# Predictions of a model fitted to DFT for materials that may not exist (not calculations)

Within ML-r²SCAN+rVV10, a-Nb2O5–Ta2O5–TiO2 (59.6 mol% Nb2O5, 23.9 mol% Ta2O5, 16.5 mol% TiO2) (remark: a learned potential made the glass) is found to have a per-atom formation energy of -2.92 eV atom⁻¹.
The (10-11) surface of CaHfPt2As2 (No. 194) was studied in ML-DFT-r2SCAN, where its adsorption energy of OH calculated with the r²SCAN functional equals -1.65 eV.
Within an ML model of a calculation of effective masses (r²SCAN on HSE06's structure, without spin-orbit coupling), Ba3Y2O6 (No. 139) is found to have a mean hole effective mass mh* of 1.71 m_e.
Within ML-r²SCAN+rVV10, a-SnO2–Nb2O5–ZnO (73.7 mol% SnO2, 17 mol% Nb2O5, 9.4 mol% ZnO) (remark: a learned potential made the glass) is found to have a volumetric mass density of 5.90 g cm⁻³.
Y16Bi7IrRu3 (No. 62) was studied in ML-DFT-r2SCAN, where its estimated energy band gap equals 0.00 eV.
The (40-1) surface of BaAu2(SeO4)4 (No. 12) (from the bulk band edges) was studied in ML-DFT-HSE06, where its valence band maximum below the vacuum level equals 9.52 eV.
Within ML-DFT-r2SCAN, a dilute Ga solute in Sn (Fd-3m) is found to have a solution energy relative to the elemental solute of 0.20 eV.
Within ML-DFT-r2SCAN, Ga in the W matrix (T = 750 K) is found to have a ΔG_seg at grain boundaries of -0.99 eV.
Within ML-DFT-r2SCAN, a-SnO2–Nb2O5–ZnO–In2O3 (49 mol% SnO2, 23.2 mol% Nb2O5, 21.9 mol% ZnO, 5.8 mol% In2O3) (remark: a learned potential made the glass) is found to have a static relative permittivity εr of 17.4.
Within ML-DFT-HSE06, UO3 (No. 139) is found to have an estimated energy band gap of 3.42 eV.
Within ML-DFT-r2SCAN, amorphous Se82La11Sr7 oxide (remark: a learned potential made the glass) is found to have an estimated bandgap with tail states of 3.14 eV.
Within ML-r²SCAN+rVV10 with HSE06 band edges, Fm-3m Ca(111) on R-3c Al6Ge5(10-11) (remark: this method failed a lab check) is found to have an n-type barrier height of 0.36 eV.